Machine-learning estimates, not calculations

1. 4H-carborundum (P63mc, hexagonal), O–Sr defect pair (O_C–Sr_Si): ML-estimated HSE06 (remark: shallow levels aren't counted) transition level below conduction band (-1/-2) 0.03 eV
2. zinc-blende GaAs (F-43m), In on Ga's site next to Si on Ga's site: ML-estimated HSE06 binding energy (positive if they attract) (Fermi level at mid-gap) 0.02 eV